# Output of a DFT surrogate for real and hypothetical materials

zinc indium gallium sulfide (ZnInGaS4) (space group I-4, tetragonal) was studied in ML-r2SCAN+rVV10, where its hole mass equals 1.07 m_e. Lu3Zn on an amorphous ZrO2 substrate, with 7 O/nm² at the interface was studied in ML-r2SCAN (remark: a learned potential made the glass; this method failed a lab check), where its EWF equals 3.51 eV.